Estimates from a network trained on simulations for real and hypothetical materials.

crystal & symmetry & case & functional & remark & result \\
\hline
CsSCN & Pnma, orthorhombic & - & ML-r²SCAN & - & compression modulus 13 GPa \\
Ir₂NiGa₄ & R-3m, rhombohedral & - & ML-r²SCAN & - & G-modulus 52 GPa \\
SnBaP₄ & P-1, triclinic & P vacancy & ML-HSE06 & further charges may be stable & donor level (+/0) above Ev 0.7 eV \\
(01-12)-oriented AmCsS₂ surface & R-3m, rhombohedral & - & ML-r2SCAN+rVV10 & - & E_vac − EF 3.5 eV \\